compound; space group; theory; result
C3H3ScO6; P6_3, hexagonal; ML-r²SCAN+rVV10; volume 11 Å³/atom
Ti5P4 (titanium phosphide); Pnma, orthorhombic; ML-r2SCAN; bulk over shear modulus 1.8
Sc-Rh-Ga compound ScRh2Ga3; Pm, monoclinic; ML-r2SCAN; estimated band gap with spin-orbit coupling 0.0 eV
F-43m ZnTe(110) on I4/mmm Sr4P2O(001), fit 2; -; ML-r²SCAN+rVV10 with HSE06 band edges; conduction offset (film less substrate) 0.1 eV